Estimated by a model fitted to DFT

At the ML-predicted hybrid DFT (HSE06) level, an O interstitial paired with Hf-site B in monoclinic HfO2 [P21/c] (remark: shallow levels aren't counted) shows a transition level above valence band (0/-1) of 1.66 eV.
According to estimated hybrid DFT (HSE06), B on Hf's site next to a vacancy of O in HfZrO4 [Pc] (an ordered alloy) (remark: shallow levels aren't counted) has a transition level above valence band (-1/-3) of 5.07 eV.
According to ML-hybrid DFT (HSE06), interstitial H paired with interstitial Fe in Si (remark: shallow levels aren't counted) has a transition level above valence band (+1/0) of 0.05 eV.
According to ML-estimated hybrid DFT (HSE06), Se at a substitutional site paired with Pt at a substitutional site in Ge (remark: shallow levels aren't counted) has a transition level above valence band (+1/0) of 0.23 eV.
At the ML-hybrid DFT (HSE06) level, Zr on Sc's site next to interstitial Be in cubic Sc2O3 [Ia-3] (remark: shallow levels aren't counted) shows a transition level above valence band (+1/0) of 5.07 eV.
According to ML-predicted hybrid DFT (HSE06), interstitial Fe paired with Al-site Zn in rhombohedral perovskite LaAlO3 (remark: shallow levels aren't counted) has a transition level above valence band (+2/+1) of 1.7 eV.
At the estimated hybrid DFT (HSE06) level, P on N's site next to Se on N's site in wurtzite GaN [P63mc] (remark: shallow levels aren't counted) shows a transition level above valence band (+2/+1) of 0.03 eV.
According to ML-hybrid DFT (HSE06), interstitial Ni paired with interstitial Co in β-Ga2O3 (remark: shallow levels aren't counted) has a transition level above valence band (+4/+3) of 1.8 eV.
At the estimated hybrid DFT (HSE06) level, O-site N paired with O-site As in α-Al2O3 (remark: shallow levels aren't counted) shows a transition level above valence band (-1/-2) of 4.35 eV.
According to estimated hybrid DFT (HSE06), Mg on Si's site next to interstitial C in alpha-quartz SiO2 [P3221] (remark: shallow levels aren't counted) has a transition level above valence band (0/-1) of 3.74 eV.
At the surrogate hybrid DFT (HSE06) level, C-site Sb paired with C-site F in 3C-SiC (remark: shallow levels aren't counted) shows a transition level above valence band (+2/+1) of 1.99 eV.
At the ML-estimated hybrid DFT (HSE06) level, N-site O paired with Si-site Ag in beta-Si3N4 [P63/m] (remark: shallow levels aren't counted) shows a transition level above valence band (0/-1) of 1.47 eV.
At the ML-predicted hybrid DFT (HSE06) level, F on O's site next to interstitial Cu in monoclinic ZrO2 [P21/c] (remark: shallow levels aren't counted) shows a transition level above valence band (+3/+2) of 2.1 eV.
According to estimated hybrid DFT (HSE06), As-site S paired with Al-site C in Al1 As1 (remark: shallow levels aren't counted) has a transition level above valence band (+2/0) of 0.77 eV.
According to ML-hybrid DFT (HSE06), interstitial Ni paired with interstitial Ni in Hf1 O4 Si1 [I41/amd] (remark: shallow levels aren't counted) has a transition level above valence band (+3/+2) of 1.88 eV.
According to ML-predicted hybrid DFT (HSE06), interstitial Fe next to interstitial N in MgO [Fm-3m] (remark: shallow levels aren't counted) has a transition level above valence band (+5/+4) of 0.21 eV.
According to ML-predicted hybrid DFT (HSE06), Y-site P paired with Y-site Ni in C-type Y2O3 (remark: shallow levels aren't counted) has a transition level above valence band (-2/-4) of 5.08 eV.
At the ML-hybrid DFT (HSE06) level, P-site Si paired with Ga-site Mg in Ga1 P1 (remark: shallow levels aren't counted) shows a transition level above valence band (0/-1) of 0.17 eV.
At the ML-estimated hybrid DFT (HSE06) level, Ti-site Cd paired with Sr-site Al in antiferrodistortive SrTiO3 (remark: shallow levels aren't counted) shows a transition level above valence band (+1/-1) of 0.85 eV.
According to ML-hybrid DFT (HSE06), B on In's site next to La on In's site in InGaZnO4 [P2/m] (an ordered alloy) (remark: shallow levels aren't counted) has a transition level above valence band (+1/0) of 0.55 eV.
At the ML-hybrid DFT (HSE06) level, interstitial Na next to interstitial Na in BN [F-43m] (remark: shallow levels aren't counted) shows a transition level above valence band (+2/+1) of 4.54 eV.
At the ML-hybrid DFT (HSE06) level, interstitial Mn paired with interstitial F in zinc-blende SiGe (alloy with ordered site occupancy) (remark: shallow levels aren't counted) shows a transition level above valence band (+1/0) of 0.5 eV.
According to ML-hybrid DFT (HSE06), B on In's site next to Be on In's site in zinc-blende InP [F-43m] (remark: shallow levels aren't counted) has a transition level above valence band (+1/-1) of 0.07 eV.